{"compound": "amorphous Si0.49Sr0.38Mg0.13O1.08N0.27", "method": "an ML model of a learned potential", "density [g/cm³]": 3.50}